These calculated values have been blurred a little, so none is exact

When a nearest-neighbor pair of N substituting for O and substitutional Ba on the Hf sublattice in monoclinic HfO2 is calculated with approximate HSE06, the association energy for Ba_Hf(-2) + N_O(-1) → Ba_Hf–N_O(-3) is -1.05 eV.